GaLa$_5$Ge$_2$ [I4/mcm, no. 140], (001)-oriented surface by ML-r²SCAN → E$_{vac}$ − E$_F$ 3.26 eV
a-Tm$_2$Zn$_2$O$_5$ in contact with single-layer MoS$_2$ by ML-r2SCAN with hybrid band edges (remark: a learned potential made the glass; this method failed a lab check; 4f levels left out) → conduction-edge offset (insulator minus the semiconductor) 2.02 eV
CeCaP$_2$ [I4$_1$/amd, no. 141], (100)-oriented surface by ML-r2SCAN+rVV10 → VBM depth below vacuum 4.19 eV
V$_2$CaO$_6$ [Ccce, no. 68] by ML-r2SCAN+rVV10 → formation enthalpy -2.81 eV atom⁻¹